1. PbY$_2$SrO$_6$ [P2$_1$/c]: ML-r²SCAN C$_{66}$ 59.5 GPa